Neural-network predictions for possibly hypothetical materials.

We ran ML-r²SCAN+rVV10 on amorphous Ca0.35Si0.28B0.24Al0.13O0.826N0.426 (remark: a learned potential made the glass) and found that its per-atom formation energy is -2.43 eV per atom.